# Machine-learning estimates for possibly hypothetical materials (not first-principles results)

With ML-r2SCAN+rVV10 with HSE06 band edges, we obtain for P4/nmm BiOBr(001) on Pbca HfO2(010) a valence band step from HfO₂ to BiOBr of 0.30 eV. Calculations on interstitial H in Cd3(AsO4)2 [P21/c] with ML-r2SCAN with HSE06 band edges (remark: further charges may be stable) yield a (+/0) thermodynamic transition level above the valence band edge of 3.45 eV. Calculations on monoclinic C2 P1 S3 Sc6 [No. 12] with ML-r2SCAN yield an estimated E_gap of 0.00 eV. Calculations on glassy SnSeS (atomic ratio Sn:Se:S = 6:32:62) with ML-r2SCAN+rVV10 (remark: a learned potential made the glass) yield a volumetric mass density of 2.98 g/cm³. Calculations on monoclinic Ba4 Bi4 Ca1 O14 Te1 [No. 5] with ML-r2SCAN yield a shear modulus of 47.8 GPa. With ML-r2SCAN, we obtain for a-SiO₂/(Tb,Ti)O_x/a-HfO₂ (Tb:Ti = 50:50 in the interlayer) (remark: a learned potential made the glass; this method failed a lab check; the HfO2 is largely crystalline) a gate threshold voltage shift of -0.205 V. With ML-r2SCAN, we obtain for melt-quenched amorphous CoTiZr (atomic ratio Co:Ti:Zr = 47:36:17) (remark: a learned potential made the glass; the modulus is about 15% above a fully relaxed glass's) a Young's modulus of 108 GPa. Calculations on Cs3InBiAs [Ima2] with ML-r2SCAN+rVV10 yield an estimated E_gap of 0.67 eV. With ML-PBEsol with spin–orbit coupling, we obtain for orthorhombic Be1 La1 Ru1 Zn1 [No. 51] an electrical resistivity at 300 K of 44.9 μΩ·cm. Calculations on orthorhombic AgH₂₇C₂₁N₆O₁₁ [No. 31] with ML-HSE06 yield an optical permittivity ε_opt of 2.69. Calculations on melt-quenched amorphous MoCoB (atomic ratio Mo:Co:B = 85:5:10) with ML-r2SCAN (remark: a learned potential made the glass; the modulus is about 15% above a fully relaxed glass's) yield a Young's modulus of 183 GPa. With ML-r2SCAN+U, we obtain for Lu2ZrMo3O13 [P3] an average linear thermal expansion coefficient at 300 K of 4.9 ×10⁻⁶ K⁻¹. Calculations on a dilute Al dopant in rhombohedral Bi (bismuth) [No. 166] with ML-r2SCAN+rVV10 yield a solution enthalpy referenced to the pure solute element of 0.83 eV. With ML-r2SCAN, we obtain for triclinic Be1 C6 Ce1 I2 N6 [No. 2] (remark: without LO-TO splitting) a highest Γ-point phonon frequency of 2414 1/cm. Calculations on a tetragonal Ag1 K1 O1(110) slab [No. 139] with an ML model of the study of adsorption in HSE06+D4 (starting from r2SCAN's structures) yield an E_ads of CO (HSE06+D4) of -1.01 eV. With ML-r2SCAN, we obtain for crystalline Zr₃PtC₄/a-HfSiO₄, with 2 interfacial O atoms per nm² (remark: a learned potential made the glass; this method failed a lab check) an effective work function of 3.98 eV.